Estimates for ideal, clean interfaces

[surrogate r2SCAN+rVV10] MnAl(001) (P4/mmm)/LuMg(111) (Pm-3m) junction: interface separation energy = 3.01 J m-2
[surrogate r2SCAN+rVV10] Mo₂GaC(0001) (P6₃/mmc)/AlNbO₄(001) (C2/m) junction (remark: this method failed a lab check: work of separation): interface separation energy = 1.98 J m-2
[surrogate r2SCAN+rVV10] Ag₂F(01-11) (P-3m1)/LuRh₂(110) (Fd-3m) junction: interface separation energy = 2.89 J m-2
[surrogate r2SCAN+rVV10] Fd-3m ZrMo2(111) on Fm-3m Ca(100): interface separation energy = 2.25 J m-2
[surrogate r2SCAN+rVV10] TiSi(001) (Pnma)/Pt(111) (Fm-3m) junction: interface separation energy = 4.8 J m-2
[surrogate r2SCAN+rVV10] Fe₂B(001) (I4/mcm)/Mo₃Si(100) (Pm-3n) junction: interface separation energy = 4.85 J m-2
[surrogate r2SCAN+rVV10] Fm-3m SrSe(100) on I4/mmm Cs2HgO2(110): interface separation energy = 0.52 J m-2
[surrogate r2SCAN+rVV10] Zr₅Al₃C(10-10) (P6₃/mcm)/V(100) (Im-3m) junction: interface separation energy = 3.5 J m-2